Values estimated by a neural network (not simulated directly):

formula & space group & system & functional & result \\
\hline
Zn$_{4}$CdOsSe$_{4}$S$_{3}$ & P$\bar{1}$, No. 2 & 300 K & ML-r2SCAN+rVV10 & median speed of heat-carrying phonons 2.1 km s⁻¹ \\
S$_{2}$Ge & P6$_{3}$/mmc, No. 194 & - & ML-DFT (r2SCAN) & volume 21 A^3/atom \\
Ca2IrInN & P4/mmm & - & ML-DFT (r2SCAN) & absorptive part of the interband relative permittivity at 3 eV 6.5 \\
CaLaPd2Al2 & P63/mmc & - & ML-DFT (r2SCAN) & spectral width of the indefinite-permittivity range 0.00 eV \\